Machine-learning estimates, not calculations

Formula, Symmetry, System, Theory, Remark, Result
α-Al₂O₃, "R3̄c, no. 167", Cd–Si complex (Cd_Al–Si_Al), ML-HSE06, shallow levels aren't counted, transition level below conduction band (+1/0) 7.51 eV
monoclinic HfO₂, "P2₁/c, no. 14", Cd–Sr complex (Cd_Hf–Sr_Hf), ML-predicted HSE06, shallow levels aren't counted, transition level below conduction band (-1/-2) 4.53 eV
2H-WSe₂, -, Mn–Mn complex (Mnᵢ–Mnᵢ), ML-predicted HSE06, shallow levels aren't counted, transition level below conduction band (+2/+1) 0.51 eV
diamond (C), -, Sr–vacancy complex (Sr_C–V_C), estimated HSE06, shallow levels aren't counted, transition level below conduction band (+1/0) 4.11 eV
zinc-blende AlAs, F-43m, Cl on As's site next to interstitial Fe, surrogate HSE06, shallow levels aren't counted, transition level below conduction band (+3/+2) 2.08 eV
HfZrO₄, "Pc, no. 7", "Mg–Ti complex (Mg_Zr–Ti_Hf), ordered arrangement of the alloy atoms", surrogate HSE06, shallow levels aren't counted, transition level below conduction band (+2/+1) 5.17 eV
cubic BAs, -, As–S complex (As_B–S_As), ML-estimated HSE06, shallow levels aren't counted, transition level below conduction band (+1/-1) 0.23 eV
h-BN, "P6₃/mmc, no. 194", B–Fe complex (Bᵢ–Feᵢ), ML-predicted HSE06, shallow levels aren't counted, transition level below conduction band (+3/+2) 5.52 eV
zircon-type HfSiO₄, -, Mg–Ta complex (Mg_Hf–Ta_Si), ML-estimated HSE06, shallow levels aren't counted, transition level below conduction band (-2/-3) 0.62 eV
α-quartz SiO₂, -, N–vacancy complex (N_O–V_Si), ML-estimated HSE06, shallow levels aren't counted, transition level below conduction band (-1/-3) 2.39 eV
bixbyite In₂O₃, "Ia3̄, no. 206", Ni–N complex (Ni_In–Nᵢ), estimated HSE06, shallow levels aren't counted, transition level below conduction band (+1/0) 0.69 eV
ceria (CeO₂), "Fm3̄m, no. 225", Be–Cu complex (Beᵢ–Cuᵢ), ML-HSE06, shallow levels aren't counted, transition level below conduction band (+4/+3) 2.09 eV